Estimates, from a fitted model

# ML-estimated band gap [electronvolts]; ML-estimated thermal conductivity [W/(m K)]; ML-estimated polycrystalline shear modulus [GPa]
Li₂EuSiO₂.₄S₁.₆ | 2.81, 2.59, 39.5
Sb₁.₂Bi₀.₈Se₃ | 0.91, 0.62, 15.8
Zn0.64Hg0.36Se | 1.11, 1.16, 22.4
Cs₂SnCl₅.₅₉Br₀.₄₁ | 4.27, 0.66, 5.7
LaOPSr | 1.66, 2.08, 37.5
Co₀.₇Ni₀.₃P₂ (cobalt nickel phosphide) | 0.24, 13.9, 110
Nd5ErNiO10 | 3.28, 1.65, 69
AgAsSe₄Tl₂ | 1.14, 0.314, 9.9
Ba₁.₈₁₂H₂.₅₃₉₅O₀.₀₇₈₅Br | 3.16, 1.64, 17.9
Y3Sr2Cl13 | 6.27, 0.93, 14.2
Rb₁.₉₂K₀.₀₈CuF₄ (rubidium potassium copper fluoride) | 3.32, 1.36, 16.5
AgZn₃AlS₅ (silver zinc aluminum sulfide) (space group P1) | 3.24, 1.45, 28.4
Cu₁.₂₁Ag₀.₇₉ZnSnSe₄ | 0.99, 1.48, 21.3
Ca₃MgIrO₆ (calcium magnesium iridium oxide) | 0.95, 2.76, 56
Ge₀.₈Sn₀.₂S | 1.45, 0.96, 20.0
BiOBr₀.₉₇Cl₀.₀₃ | 2.77, 0.98, 22.9